Surrogate-model predictions

formula, case, functional, result
litharge-type SnO, Ga on Sn's site next to S on O's site, ML-estimated HSE06, binding energy (Fermi level at mid-gap) 0.21 eV
diamond, Ba on C's site next to interstitial Ni, estimated HSE06, "binding energy, neutral complex from neutral partners 3.72 eV"
diamond cubic Si, first-neighbour pair formed by the Mn interstitial and substitutional Sb on the Si site, ML-estimated HSE06, pair binding energy at total charge 0 0.2 eV
diamond-cubic Ge, Te_Ge substitutional defect adjacent to one Sn atom in place of a host Ge atom, estimated HSE06, binding energy for all-neutral constituents 0.06 eV
3C-SiC, one S atom in place of a host C atom paired with interstitial H at nearest-neighbour distance, surrogate HSE06, energy released by the reaction S_C(+2) + H_i(-1) → S_C–H_i(+1) 1.44 eV
β-Si3N4, Zn_Si substitutional defect in the first coordination shell of a vacant N site, ML-estimated HSE06, binding energy of the pair in charge state -3 -0.37 eV
rhombohedral LaAlO3, nearest-neighbor pair of a silicon atom occupying an aluminum site and gallium substituting for lanthanum, ML-predicted HSE06, pair binding energy for a Fermi level at the valence band's top -0.05 eV
zinc-blende GaSb, first-neighbour pair formed by N at a site normally held by Sb and one Ge atom in place of a host Ga atom, estimated HSE06, neutral-state association energy 0.12 eV
monoclinic Ga2O3, complex of selenium at an oxygen site and titanium in place of one gallium atom, ML-predicted HSE06, binding energy of the +5 complex -1.13 eV
bixbyite Sc2O3, As on Sc's site next to interstitial H, estimated HSE06, binding energy evaluated at mid-gap 0.63 eV
wurtzite AlN, nearest-neighbor pair of Sc replacing an Al atom and substitutional La on the Al sublattice, ML-predicted HSE06, "complex binding energy, La_Al(0) + Sc_Al(0) → La_Al–Sc_Al(0) 0 eV"
bixbyite In2O3, Ag_In-Na_In pair, surrogate HSE06, association energy for Ag_In(-1) + Na_In(-2) → Ag_In–Na_In(-3) -0.35 eV